LaY4Be3Si6 (P-6m2) / ML-DFT-r2SCAN / cohesive energy 4.96 eV/atom
Ba2CuGa4Si3 (P4/mmm) / ML-DFT-r2SCAN / cohesive energy 3.67 eV/atom
C20Te2F14 (P4cc) / ML-r2SCAN+rVV10 / cohesive energy 5.33 eV/atom
Ni3ZrO5 (P2/c) / ML-DFT-r2SCAN / cohesive energy 5.72 eV/atom
Ti2Al (P-3m1) / ML-DFT-r2SCAN / cohesive energy 4.62 eV/atom
CaAgZnSn2 (I-4m2) / ML-DFT-r2SCAN / cohesive energy 2.88 eV/atom
LaAgPoTe5O20 (Pnnm) / ML-DFT-r2SCAN / cohesive energy 3.89 eV/atom
BaSFeP2 (I-4m2) / ML-DFT-r2SCAN / cohesive energy 4.20 eV/atom
MnNi3Rh12 (P4/mmm) / ML-DFT-r2SCAN / cohesive energy 5.14 eV/atom
Ba4RhCuZn2 (P-6m2) / ML-r2SCAN+rVV10 / cohesive energy 2.99 eV/atom
Zn2InAl3Se8 (P1) / ML-r2SCAN+rVV10 / cohesive energy 3.68 eV/atom
Zn5InAlO8 (P2/m) / ML-DFT-r2SCAN / cohesive energy 4.34 eV/atom
PtGaSn (P4/nmm) / ML-DFT-r2SCAN / cohesive energy 4.43 eV/atom
Fe3Co3Cr2 (Pmmm) / ML-DFT-r2SCAN / cohesive energy 4.28 eV/atom
Ag2Si4Ga (C2/m) / ML-DFT-r2SCAN / cohesive energy 3.76 eV/atom
Rb2PbZr3O8 (R3m) / ML-DFT-r2SCAN / cohesive energy 6.03 eV/atom